Estimates, from a fitted model

Table. ML-estimated Debye temperature [K].
BiPd2Ta is 160
ZnNbTaO3 (Fm-3m, #225) is 410
Hg2Os2F7 is 190
Rb2HgBr4 is 98
Co3Sn2Se6 (P-31c, #163) is 240
Te2AuK is 130
PdTiAl is 350
SeNi2Al2O is 340
Ti2Ga2Fe2Hg is 330
Cu0.97Ni0.03 is 350
Ba2Sr2BiRuO is 170
CoB4N is 880
Sm2ZnAu is 190
Sr3Al4Sn4 is 230
BaSrFeAs2 is 230
Mn3Al9Ge is 520
CaMn3Ge4C is 380
ZnLaZr2Sb2 is 280
CoB2Ir2 is 330
In1.94Bi0.06O3 is 410
Ga0.99Al0.01As is 340
PtP (Pnma, #62) is 270
CoCu2Te2 is 220
Hf3Co4B7 is 570
MnRb(PSe4)2 is 160
Mo0.1Ti0.9 is 320
LaTbZr2O7 is 510
CeNi2Cd2C is 270
SmPt3C is 230
Fe6Ni6C (Fd-3m, #227) is 400
B21Sb3As2 is 780
Cr2MnC is 600